Provenance: each value below was estimated by a machine-learned model emulating the named method, and none was calculated or measured. Some random noise has been added.

The predicted binding energy for the Fe interstitial directly beside Sc occupying one Ga site in zinc-blende GaSb (remark: all defects neutral), using ML-estimated HSE06, is 2.3 eV.
Estimated pairing energy (isolated neutral defects minus neutral pair, positive if bound) for the first-neighbour pair formed by Nb at a site normally held by W and an interstitial Cr atom in bulk 2H-WS2 (ML-estimated HSE06): 1.4 eV.
For the first-neighbour pair formed by the Li-on-Al substitution and Mo at an interstitial site in wurtzite AlN, ML-estimated HSE06 gives the binding energy (energy released when two neutral defects form a neutral pair) as about 8.0 eV.
Density functional theory with ML-estimated HSE06 puts the association energy (energy released on pairing, with all species neutral) for the nearest-neighbour pair of a single Ru interstitial and a single N atom replacing O in Cu2O (Pn-3m) at 1.7 eV.
The ML-estimated HSE06 defect-pair binding energy (all species neutral, positive for attraction) for Sb substituting for La and the V_O defect in adjacent positions in the La2O3 (P-3m1) lattice is 1.2 eV.
Checked the ML-estimated HSE06 pairing energy (isolated neutral defects minus neutral pair, positive if bound) for a defect pair in La2O3 with interstitial N next to one Pd atom in an interstitial position and got about 3.6 eV.
